At the ML-r2SCAN+rVV10 level, amorphous Se-Co (40 at.% Co, balance Se) (remark: a learned potential made the glass) shows a density of 5.78 g/cm³.
At the ML-r2SCAN+rVV10 level, amorphous Sc39Y21Ti21In19 oxide (remark: a learned potential made the glass) shows a density of 4.76 g/cm³.